At the ML-r²SCAN+rVV10 with HSE06 band edges level, CuAlTe$_{2}$(001) [I$\bar{4}$2d]/DyCl$_{3}$(001) [Cmcm], coincidence cell 2 (remark: 4f levels left out) shows a band offset CBM(film) − CBM(substrate) of 0.1 eV. According to ML-r²SCAN+rVV10 with HSE06 band edges, CdSe(11$\bar{2}$0) [P6$_{3}$mc]/Sb$_{2}$Te$_{3}$(0001) [R$\bar{3}$m] has a band offset CBM(film) − CBM(substrate) of 0.3 eV. At the ML-r²SCAN+rVV10 with HSE06 band edges level, Mg$_{2}$Sn(110) [Fm$\bar{3}$m]/MgO(100) [Fm$\bar{3}$m] shows a band offset CBM(film) − CBM(substrate) of -2.8 eV. According to ML-r²SCAN+rVV10 with HSE06 band edges, NaHF$_{2}$(01$\bar{1}$2) [R$\bar{3}$m]/MoS$_{2}$(0001) [R3m], coincidence cell 2 has a band offset CBM(film) − CBM(substrate) of 4.0 eV. According to ML-r²SCAN+rVV10 with HSE06 band edges, CaS(100) [Fm$\bar{3}$m]/Ba$_{2}$ZrTe$_{4}$(001) [I4/mmm] has a band offset CBM(film) − CBM(substrate) of 1.8 eV. At the ML-r²SCAN+rVV10 with HSE06 band edges level, GaP(110) [F$\bar{4}$3m]/ZrO$_{2}$(101) [P4$_{2}$/nmc] shows a band offset CBM(film) − CBM(substrate) of -0.3 eV. At the ML-r²SCAN+rVV10 with HSE06 band edges level, SrZrO$_{3}$(110) [Pm$\bar{3}$m]/AlInP$_{2}$(100) [P$\bar{4}$m2] [zincblende (110)] shows a band offset CBM(film) − CBM(substrate) of -0.3 eV. At the ML-r²SCAN+rVV10 with HSE06 band edges level, I-42d CuGaSe2(110) on P-4m2 InGaSb2(100) [zincblende (110)] shows a band offset CBM(film) − CBM(substrate) of 0.6 eV. According to ML-r²SCAN+rVV10 with HSE06 band edges, Cu$_{2}$ZnGeSe$_{4}$(001) [I$\bar{4}$2m]/Ba$_{2}$HfS$_{4}$(001) [I4/mmm] has a band offset CBM(film) − CBM(substrate) of 0.2 eV. According to ML-r²SCAN+rVV10 with HSE06 band edges, I4/mmm Ba3In2O6(001) on Cc Cu2GeS3(010) has a band offset CBM(film) − CBM(substrate) of -0.5 eV. At the ML-r²SCAN+rVV10 with HSE06 band edges level, BiVO$_{4}$(010) [C2/c]/NdPO$_{4}$(001) [P2$_{1}$/c] (remark: 4f levels left out) shows a band offset CBM(film) − CBM(substrate) of -3.5 eV. According to ML-r²SCAN+rVV10 with HSE06 band edges, Sr$_{2}$Ta$_{2}$O$_{7}$(010) [Cmcm]/GaN(10$\bar{1}$0) [P6$_{3}$mc], coincidence cell 2 has a band offset CBM(film) − CBM(substrate) of -1.2 eV.